Machine-learning estimates, not calculations

I4/mmm WSi2(101) on Pm-3m PdCu3(110) by surrogate r2SCAN+rVV10 -> work of separation 3.43 J/m²
ThN(111) (Fm-3m)/TiH2(112) (I4/mmm) junction by surrogate r2SCAN+rVV10 -> work of separation 2.4 J/m²
Nd2S3(101) (Pnma)/MgO(100) (Fm-3m) junction by surrogate r2SCAN+rVV10 -> work of separation 0.47 J/m²
NiTe2(0001) (P-3m1)/ZnS(111)A (F-43m) junction by surrogate r2SCAN+rVV10 (remark: this method failed a lab check: work of separation) -> work of separation 0.42 J/m²
Pm(0001) (P63/mmc)/CrB4(001) (Pnnm) junction by surrogate r2SCAN+rVV10 -> work of separation 3.43 J/m²
Ni3Ge(111) (Pm-3m)/MgAl2C2(0001) (P-3m1) junction by surrogate r2SCAN+rVV10 (remark: this method failed a lab check: work of separation) -> work of separation 2.4 J/m²
InAs(110) (F-43m)/Cu2CdSiTe4(103) (I-42m) junction by surrogate r2SCAN+rVV10 -> work of separation 0.62 J/m²
P4/mmm MnPt(101) on Fm-3m Li2O(111) by surrogate r2SCAN+rVV10 (remark: this method failed a lab check: work of separation) -> work of separation 0.99 J/m²
AuSn(0001) (P63/mmc)/HoTe(100) (Fm-3m) junction by surrogate r2SCAN+rVV10 -> work of separation 1.61 J/m²
Mo3Te4(10-11) (R-3)/Ru2Si(010) (Pnma) junction by surrogate r2SCAN+rVV10 -> work of separation 1.61 J/m²
P-421c Pd4Se(100) on P63mc MoN(10-11) by surrogate r2SCAN+rVV10 -> work of separation 3.16 J/m²
LiGa(111) (Fd-3m)/CdSe(111)A (F-43m) junction by surrogate r2SCAN+rVV10 (remark: this method failed a lab check: work of separation) -> work of separation 1.11 J/m²
ZrGe2(010) (Cmcm)/LiGa(111) (Fd-3m) junction by surrogate r2SCAN+rVV10 -> work of separation 1.42 J/m²
Zr2Si(101) (I4/mcm)/SrGa4(103) (I4/mmm) junction by surrogate r2SCAN+rVV10 -> work of separation 2.32 J/m²
MgAu(110) (Pm-3m)/ZrO2(110) (Fm-3m) junction by surrogate r2SCAN+rVV10 (remark: this method failed a lab check: work of separation) -> work of separation 1.33 J/m²
HoHg(110) (Pm-3m)/Nb3B4(001) (Immm) junction by surrogate r2SCAN+rVV10 -> work of separation 3.12 J/m²